Predictions of a model fitted to DFT for materials that may not exist:

Compound & Method & Remark & VBM of the first layer relative to the second layer [eV] \\
\hline
Hg$_{0.0625}$Zn$_{0.375}$Cd$_{0.5625}$S$_{0.1875}$Se$_{0.8125}$/Zn$_{0.6875}$Cd$_{0.3125}$Se$_{0.25}$Te$_{0.75}$ interface, (001) orientation, at the in-plane lattice constant of GaSb & ML-HSE06 + spin-orbit coupling & this method failed a lab check & -0.57 \\
Zn0.9375Mg0.0625S0.1875Se0.8125/Ge on GaAs(001) & ML-HSE06 + spin-orbit coupling & this method failed a lab check & -1.62 \\
Si$_{0.90625}$Ge$_{0.0625}$Sn$_{0.03125}$/In$_{0.6875}$Ga$_{0.3125}$P interface, (110) orientation, at the in-plane lattice constant of In$_{0.0625}$Ga$_{0.9375}$As & ML-HSE06 + spin-orbit coupling & this method failed a lab check & 0.39 \\
GaAs$_{0.9375}$Sb$_{0.0625}$/In$_{0.0625}$Al$_{0.9375}$As interface, (110) orientation, at the in-plane lattice constant of GaAs & ML-HSE06 + spin-orbit coupling & this method failed a lab check & 0.62 \\
In$_{0.9375}$Ga$_{0.0625}$As/Al$_{0.8125}$Ga$_{0.1875}$As$_{0.625}$Sb$_{0.375}$ interface, (001) orientation, at the in-plane lattice constant of InAs & ML-HSE06 + spin-orbit coupling & this method failed a lab check & -0.09 \\
In$_{0.25}$Al$_{0.3125}$Ga$_{0.4375}$N/In$_{0.0625}$Al$_{0.6875}$Ga$_{0.25}$N interface, (0001) orientation, at the in-plane lattice constant of ZnO & ML-HSE06 + spin-orbit coupling & this method failed a lab check & 0.29 \\
In$_{0.375}$Ga$_{0.625}$As$_{0.3125}$Sb$_{0.6875}$/Al$_{0.0625}$Ga$_{0.9375}$As$_{0.1875}$P$_{0.8125}$ interface, (001) orientation, at the in-plane lattice constant of GaSb & ML-HSE06 + spin-orbit coupling & this method failed a lab check & 0.31 \\
Al0.4375Ga0.5625Sb/InAs0.1875P0.8125 on InAs(001) & ML-HSE06 + spin-orbit coupling & this method failed a lab check & 0.64 \\
AlP/Al0.0625Ga0.9375As0.375P0.625 on GaP(001) & ML-HSE06 + spin-orbit coupling & this method failed a lab check & -0.88 \\
In0.3125Ga0.6875As0.75Sb0.25/InAs0.4375P0.5625 on InP(001) & ML-HSE06 + spin-orbit coupling & this method failed a lab check & 0.43 \\
AlAs$_{0.75}$P$_{0.25}$/Al$_{0.75}$Ga$_{0.25}$As interface, (001) orientation, at the in-plane lattice constant of GaAs & ML-HSE06 + spin-orbit coupling & this method failed a lab check & -0.24 \\
In$_{0.9375}$Al$_{0.0625}$As$_{0.875}$Sb$_{0.125}$/AlAs$_{0.25}$Sb$_{0.75}$ interface, (001) orientation, at the in-plane lattice constant of InP & ML-HSE06 + spin-orbit coupling & this method failed a lab check & 0.03 \\
Al0.875Ga0.125As0.4375P0.5625/ZnSe0.6875Te0.3125 on Zn0.875Cd0.125Se(001) & ML-HSE06 + spin-orbit coupling & this method failed a lab check & -0.19 \\
In$_{0.6875}$Al$_{0.1875}$Ga$_{0.125}$As/In$_{0.125}$Al$_{0.6875}$Ga$_{0.1875}$As$_{0.6875}$Sb$_{0.3125}$ interface, (001) orientation, at the in-plane lattice constant of GaSb & ML-HSE06 + spin-orbit coupling & this method failed a lab check & -0.11 \\
In$_{0.75}$Ga$_{0.25}$As/Al$_{0.25}$Ga$_{0.75}$As$_{0.625}$Sb$_{0.375}$ interface, (001) orientation, at the in-plane lattice constant of GaAs & ML-HSE06 + spin-orbit coupling & this method failed a lab check & -0.17 \\
In$_{0.25}$Al$_{0.25}$Ga$_{0.5}$As/Zn$_{0.125}$Mg$_{0.875}$S$_{0.0625}$Se$_{0.9375}$ interface, (001) orientation, at the in-plane lattice constant of GaSb & ML-HSE06 + spin-orbit coupling & this method failed a lab check & 1.63 \\